Formula  Symmetry  Method  ε2 at 0.75 eV excluding the intraband (Drude) term
monoclinic Cu₂Zn₆Sn  C2/m, No. 12  ML-r²SCAN  72
hexagonal HfSn₃  P6₃/mmc, No. 194  ML-r²SCAN  53
cubic TiBe  Pm3̄m, No. 221  ML-r²SCAN  40.9
tetragonal Y₉Al₂Co₂C₃  P4/mmm, No. 123  ML-r²SCAN  25.9
La2MgGa2  Pc  ML-r²SCAN  39.3
rhombohedral AuBaO₃  R3̄c, No. 167  ML-r²SCAN+U  9.4
hexagonal AgGa₃Al₃  P6₃/m, No. 176  ML-r²SCAN  148
Ni15Ge  P-6m2  ML-r²SCAN  56
Mg4InSn7Pd24  P42/mnm  ML-r²SCAN  51.2
Hf2ZrRePd  P4/mmm  ML-r²SCAN  42.3
trigonal Ba₈Ga₁₁Cu₄Ru₂  P3, No. 143  ML-r²SCAN  37.5
orthorhombic La₃Pd₂Si₃  Cmcm, No. 63  ML-r²SCAN  31.8
hexagonal Tb₄C₂TeSe  P6̄m2, No. 187  ML-r²SCAN  3.70
Zr3AgIrPt  P4/mmm  ML-r²SCAN  57
rhombohedral Ba₂GaAl  R3m, No. 160  ML-r²SCAN+rVV10  25.3
Sr2Zn2Si  C2/m  ML-r²SCAN  24.7
cubic MgPdCuSi  F4̄3m, No. 216  ML-r²SCAN  9.2
rhombohedral Sc₄Bi₃Al  R3̄m, No. 166  ML-r²SCAN  21.8
tetragonal Ti₂PtSi₂  P4/mbm, No. 127  ML-r²SCAN  31.3
orthorhombic Ca₂Sn₄Ga₅  Fmmm, No. 69  ML-r²SCAN  93
hexagonal Ni₂NbIn  P6₃/mmc, No. 194  ML-r²SCAN  24.1
hexagonal Y₁₂In₃FeN₂O₂  P6₃/mmc, No. 194  ML-r²SCAN+rVV10  30.6
tetragonal Ti₂FeLa₂  I4₁/amd, No. 141  ML-r²SCAN  49.2
Ti3Zn4CrRu6Rh5  P1  ML-r²SCAN  52
orthorhombic HfZrRh₂  Cmcm, No. 63  ML-r²SCAN  39.6
monoclinic S₂Ru₂V  C2/c, No. 15  ML-r²SCAN  26.5
Sc2AlSi2  P4/mbm  ML-r²SCAN  24.9
orthorhombic YbNi₄Bi₂  Cmmm, No. 65  ML-r²SCAN  49.7
rhombohedral V₅B₁₂  R3̄m, No. 166  ML-r²SCAN  48.7
orthorhombic Y₃Al₉Sn₂  Immm, No. 71  ML-r²SCAN  75
orthorhombic Ca₂WRhGe₄  Amm2, No. 38  ML-r²SCAN  34.1
tetragonal Hf₃TiNi₄Ge₅  P4/nmm, No. 129  ML-r²SCAN  36.1